Estimated by a model fitted to DFT

beryllium(0001)/polar orthorhombic hafnia-structured zirconia(210) interface by estimated r²SCAN+rVV10 (remark: this method failed a lab check: a work of adhesion's change between two substrates) → work of separation 1.19 J m-2
tantalum nitride (11-20) [P-6m2] on a strontium chloride (110) substrate by estimated r²SCAN+rVV10 (remark: this method failed a lab check: work of separation) → work of separation 1.15 J m-2